Estimates, from a fitted model

# ML-estimated band gap [eV]; ML-estimated formation enthalpy [eV atom⁻¹]
CsPrZnSe3: 2.52 -1.6
KScTe2O6: 4.06 -2.0
SrSi2Cu2O7: 2.91 -2.5
GaAs0.97N0.03: 1.25 -0.39
HoSbO4: 4.30 -2.7
Co3Se4S10: 1.45 -0.26
KZnSb0.9P0.1: 1.08 -0.45
Sn0.7Ge0.3Se: 0.92 -0.42